Estimated by a model fitted to DFT

[ML-estimated r2SCAN+rVV10] tetragonal potassium tetrafluoroaluminate (001) with a tetragonal AlGaAs2(001) [zincblende (100)] overlayer: work of separation (WoS) = 0.17 J/m2
[ML-estimated r2SCAN+rVV10] hexagonal niobium disilicide (10-11) with a tetragonal CoPt(101) overlayer: work of separation (WoS) = 3.87 J/m2
[ML-estimated r2SCAN+rVV10] Pm-3m Pd3Sn(110) on F-43m GaAs(110) (remark: this method failed a lab check: work of separation): work of separation (WoS) = 1.91 J/m2
[ML-estimated r2SCAN+rVV10] cubic boron phosphide (100) with an antiperovskite Ti3InN(100) overlayer (remark: this method failed a lab check: work of separation): work of separation (WoS) = 3.69 J/m2